crystal  symmetry  method  me* [m_e]
HfIrSb (hafnium iridium antimonide)  #216  ML-DFT-r2SCAN  0.178